These calculated values have been blurred a little, so none is exact

zinc-blende InP, Gaᵢ migration, +3 charge state by approximate HSE06 -> E_mig for 3D diffusion 1.5 eV
beta-Si₃N₄ (P6₃/m, No. 176), Mg-Mg pair (Mg_Si–Mg_Si) by approximate HSE06 (remark: the host may rearrange around Mg_Si–Mg_Si(0)) -> pair binding energy (positive means attraction) for neutral defects 1.42 eV
ordered Hf₀.₅Zr₀.₅O₂ (Pc, No. 7), F-La pair (F_O–La_Hf), chemically ordered alloy by approximate HSE06 -> (-1/-2) charge transition level above the VBM 5.27 eV
monoclinic HfO₂ (P2₁/c, No. 14), Mg-Ta pair (Mg_Hf–Ta_Hf) by approximate HSE06 -> pair binding energy (positive means attraction) for neutral defects 3.39 eV
wurtzite AlN (P63mc), C on N's site next to Zr on Al's site by approximate HSE06 -> donor ionization energy (+1/0) 4.4 eV
molybdenite (MoS₂) (P6₃/mmc, No. 194), O-W pair (O_S–W_Mo) by approximate HSE06 -> pair binding energy (positive means attraction) for O_S (q = 0) + W_Mo (q = 0) ⇌ (O_S-W_Mo) (q = 0) 0.05 eV
4H-SiC, Mg-vacancy pair (Mg_Si–V_Si) by approximate HSE06 (remark: Mg_Si–v_Si(+2) can rearrange into a lower defect; Mg_Si–v_Si can rearrange into a lower defect; at or just beyond a band edge in HSE06) -> (+2/+1) charge transition level above the VBM -0.37 eV
LaAlO3 (R-3c), Ti migration by the interstitial mechanism, rhombohedral, charge +2 by approximate HSE06 (remark: At the highest saddle the closed shell isn't the lowest electronic state; If the spin changes on the way, to 2 unpaired electrons, the barrier in r2SCAN could be as low as 0.64 eV; If the spin changes on the way, to 2 unpaired electrons, the barrier in HSE06 could be as low as 0.59 eV) -> migration barrier along [1 2 1̄] 1.04 eV
diamond (C), As-Mg pair (As_C–Mg_C) by approximate HSE06 -> pair binding energy (positive means attraction) for As_C (q = +1) + Mg_C (q = -2) ⇌ (As_C-Mg_C) (q = -1) 1.84 eV
hexagonal La₂O₃, N substitutional on O (N_O) by approximate HSE06 (remark: N_O(+4) may not be converged; the host may rearrange around N_O(+2)) -> (+4/+2) charge transition level above the VBM 1.88 eV
low quartz (SiO₂), Al-S pair (Al_Si–S_O) by approximate HSE06 -> pair binding energy (positive means attraction) for Al_Si (q = +1) + S_O (q = +1) ⇌ (Al_Si-S_O) (q = +2) 2.99 eV
Y3Al5O12 (Ia-3d), La migration by the interstitial mechanism, garnet, charge +3 by approximate r2SCAN (remark: r2SCAN's barrier changed by -0.34 eV from the smaller supercell to the larger, so it may not be converged in the cell's size; In r2SCAN a form with the displaced host atom further from the guest, or the host further rearranged, lies up to 0.4 eV below the lowest compact form) -> E_mig for 3D diffusion 1.93 eV
wurtzite GaN (P63mc), O on N's site next to Zn on Ga's site by approximate HSE06 -> pair binding energy (positive means attraction) for p-type limit, E_F = E_v 0.38 eV
beta-Ga₂O₃ (C2/m, No. 12), N-vacancy pair (N_O–V_O) by approximate HSE06 -> pair binding energy (positive means attraction) for Fermi level at the host's own trapped hole's level -2.91 eV
rock-salt TaC, vacancy-mediated Pt diffusion on the Ta sublattice by approximate r2SCAN (remark: The search reached its limit of time before it had tried every likely hop, so a lower path is likelier than usual; The lowest form has the vacancy as far from the guest as the definition allows, so they may repel, and be kept together only by the definition) -> E_mig for 3D diffusion 4.29 eV
InGaZnO₄ (P2/m, No. 10), Al-Al pair (Al_Zn–Al_Zn), chemically ordered alloy by approximate HSE06 -> pair binding energy (positive means attraction) for Al_Zn (q = +1) + Al_Zn (q = +1) ⇌ (Al_Zn-Al_Zn) (q = +2) -0.49 eV